## Cu20O8(NO4)(AsO4)7(021) slab (P1)
ML-r2SCAN+U results
surface energy: 0.63 J/m²

## CrGeO3 (P-31m), (2-1-12) surface
ML-r²SCAN results
surface energy: 1.23 J/m²

## Sr3Pt3Zn(100) slab (Cmcm)
ML-r²SCAN results
surface energy: 0.80 J/m²

## CsI5(110) slab (Cmcm)
ML-r2SCAN+rVV10 results
surface energy: 0.15 J/m²